Estimates for ideal, clean interfaces

compound; method; remark; work of separation (WoS) [J/m^2]
RhSi(110)/Sr₂Nb₂O₇(010); ML-estimated r²SCAN+rVV10; this method failed a lab check: work of separation; 0.71